Rough figures, taken from calculations and perturbed at random

crystal, case, theory, energy gain upon Cl_C(-1) + Ti_Si(0) → Cl_C–Ti_Si(-1) [eV]
4H-SiC, Ti on the Si sublattice and Cl occupying one C site on neighbouring sites, approximate HSE06, 1.08